Q: What does ML-r²SCAN+rVV10 give for Ca(111) on Pb-ended PbTiO3(100) (tetragonal perovskite structure) (remark: this method failed a lab check)?
A: The work of separation is 1.3 J/m².